Surrogate-model predictions

| Formula | Case | Functional | Binding energy (positive if they attract) (As_O(+1) + F_O(+1) → As_O–F_O(+2)) [eV] |
|---|---|---|---|
| MgO | As_{O}–F_{O} center | ML-estimated HSE06 hybrid DFT | -0.08 |